Machine-learning estimates, not calculations

compound & theory & remark & work of separation [J/m²] \\
\hline
cubic SrTl(100)/cubic LaMg$_{2}$(100) stack & estimated r2SCAN+rVV10 & - & 1.93 \\
cubic TaIr$_{3}$(100)/body-centered cubic tungsten(110) stack & estimated r2SCAN+rVV10 & - & 6.28 \\
oP$_{10}$-CrB$_{4}$(001)/cubic cesium auride (110) stack & estimated r2SCAN+rVV10 & this method failed a lab check: work of separation & 1.24 \\
orthorhombic scandium monosilicide (111)/rock-salt niobium nitride (100) stack & estimated r2SCAN+rVV10 & - & 2.17 \\
hexagonal SrAg$_{5}$(10-10)/hexagonal molybdenum phosphide (10-11) stack & estimated r2SCAN+rVV10 & - & 2.09 \\
tetragonal CuBSe$_{2}$(101)/cubic zirconia(110) stack & estimated r2SCAN+rVV10 & - & 1.08 \\
tetragonal praseodymium oxytelluride (101)/cubic copper(I) bromide (111)A stack & estimated r2SCAN+rVV10 & - & 0.73 \\
cubic LaPd$_{3}$(111)/hexagonal yttrium disilicide (10-11) stack & estimated r2SCAN+rVV10 & - & 2.47 \\
hexagonal rhenium(0001)/rhombohedral MgPSe$_{3}$(0001) stack & estimated r2SCAN+rVV10 & this method failed a lab check: work of separation & 1.94 \\
cuprite cuprous oxide (110)/tetragonal lanthanum copper oxyselenide (102) stack & estimated r2SCAN+rVV10 & - & 1.49 \\
tantalum(110)/zinc oxide (11−20) (wurtzite type) & estimated r2SCAN+rVV10 & this method failed a lab check: a work of adhesion's change between two substrates & 2.96 \\
Cu3Au-type NbIr$_{3}$(111)/wurtzite-derived Mg$_{2}$PN$_{3}$(100) stack & estimated r2SCAN+rVV10 & this method failed a lab check: work of separation & 1.83 \\
tetragonal PdHg(110)/orthorhombic Ir$_{2}$Si(001) stack & estimated r2SCAN+rVV10 & - & 2.6 \\
P63/mmc Ta3AlC2(0001) on Imma BaAg2(011) & estimated r2SCAN+rVV10 & - & 2.09 \\
monoclinic protactinium oxytribromide (10-1)/B1 lithium fluoride (100) stack & estimated r2SCAN+rVV10 & - & 0.15 \\
V(110) on VSi-ended V3Si(001) (A15 structure) & estimated r2SCAN+rVV10 & this method has passed no lab check, and failed one on pairs that react & 5.18 \\